Machine-learning estimates, not calculations

When the TiTe2 (0001)/CuGaS2 (110) interface is calculated with ML-predicted r2SCAN+rVV10 (remark: this method failed a lab check: work of separation), the W_sep is 0.23 J m-2.
When the MgAg (100)/cubic TaN (100) interface is calculated with ML-predicted r2SCAN+rVV10, the W_sep is 1.32 J m-2.
When the PdCoO2 (0001)/Co2MnGa (110) interface is calculated with ML-predicted r2SCAN+rVV10, the W_sep is 5.01 J m-2.
When I4/mmm NbGa3(101) on P6/mmm LaZn5(0001) is calculated with ML-predicted r2SCAN+rVV10, the W_sep is 2.85 J m-2.
We ran ML-predicted r2SCAN+rVV10 on the LiBr (110)/trigonal Si3N4 (10-10) interface and found that its W_sep is 1.28 J m-2.
We ran ML-predicted r2SCAN+rVV10 on the ZnGa2O4 (100)/AgBr (100) interface and found that its W_sep is 0.8 J m-2.
When ScN (001) with a Pt3Sn (111) overlayer is calculated with ML-predicted r2SCAN+rVV10 (remark: this method failed its lab check), the W_sep is 1.55 J m-2.
When the VP (10-10)/PtGeSe (010) interface is calculated with ML-predicted r2SCAN+rVV10 (remark: this method failed a lab check: work of separation), the W_sep is 1.1 J m-2.
We ran ML-predicted r2SCAN+rVV10 on the Cd (0001)/ScRh3 (111) interface and found that its W_sep is 2.6 J m-2.
When the Ni3S2 (10-11)/WN (0001) interface is calculated with ML-predicted r2SCAN+rVV10, the W_sep is 3.45 J m-2.
When Pm-3m MgAg(100) on Fm-3m Cu(110) is calculated with ML-predicted r2SCAN+rVV10, the W_sep is 2.35 J m-2.
We ran ML-predicted r2SCAN+rVV10 on Immm Ti3B4(001) on P63/mcm Zr5Si3(10-10) and found that its W_sep is 3.36 J m-2.
We ran ML-predicted r2SCAN+rVV10 on the GdTaO4 (001)/WSe2 (0001) interface and found that its W_sep is 0.31 J m-2.
When the HfRu (110)/Ti3AlC (100) interface is calculated with ML-predicted r2SCAN+rVV10, the W_sep is 3.71 J m-2.
We ran ML-predicted r2SCAN+rVV10 on the LiPd (0001)/Y2C (10-14) interface and found that its W_sep is 2.76 J m-2.
When P4/mcc NbTe4(110) on Fm-3m Ag(110) is calculated with ML-predicted r2SCAN+rVV10, the W_sep is 1.03 J m-2.